# Output of a DFT surrogate for real and hypothetical materials

Li<sub>6</sub>Te<sub>3</sub>Pd<sub>3</sub>O<sub>13</sub> [Imma, #74] / ML-r2SCAN+rVV10 and r2SCAN / h⁺ polaron binding energy 205 meV
U<sub>2</sub>Cr [I4/mmm, #139] / ML-DFT-r2SCAN / C44 78 GPa
Sc<sub>3</sub>Zr<sub>4</sub>Zn [Immm, #71] / ML-DFT-r2SCAN / wavelength of the dip in reflectivity 497 nm
RuIrGa<sub>3</sub> [I4mm, #107] / ML-DFT-r2SCAN / cohesive energy 4.8 eV per atom
BaTaNiS<sub>3</sub> [Cmcm, #63] / ML-DFT-r2SCAN / volume per atom 20 Å³ per atom
Lu3TaMn3Zn3O13 [Pna21] / ML-DFT-r2SCAN / min(E<sub>non</sub>-FM) − E<sub>FM</sub> -62 meV per magnetic atom
Zr<sub>6</sub>RuZn<sub>5</sub> [Cmmm, #65] / ML-DFT-r2SCAN / ε<sub>2</sub>^inter(0.5 eV) 52
ordered Rb0.5Li0.5NH2 [P6_222] / ML-DFT-r2SCAN / longitudinal g<sub>max</sub> 10 mV m/N
Sr<sub>2</sub>Cu(HTeO<sub>3</sub>)<sub>2</sub>(TeO<sub>3</sub>)<sub>2</sub> [P-1, #2] / ML-DFT-HSE06 / estimated minimum direct band gap 4.0 eV
Ca<sub>3</sub>In<sub>4</sub>Te<sub>8</sub>Rh<sub>15</sub> [I4<sub>1</sub>/amd, #141] / ML-DFT-r2SCAN / reflectance at 550 nm 51 %
Sr<sub>4</sub>SeS<sub>3</sub> [C2/m, #12], (31-1) slab, from the bulk band edges / ML-r2SCAN+rVV10 / electron affinity (EA) 2.1 eV
Li<sub>5</sub>MgIn<sub>2</sub>Si<sub>2</sub>W<sub>2</sub> [P4<sub>2</sub>/mcm, #132] / ML-DFT-r2SCAN / SOC-corrected formation energy -0.1 eV per atom